Output of a DFT surrogate for possibly hypothetical materials (not first-principles results):

* Ca2N deposited on N-terminated diamond(100): ML-DFT-r2SCAN interfacial energy σ 1.7 J m-2
* TiB on diamond(111): ML-DFT-r2SCAN interfacial energy σ 3.0 J m-2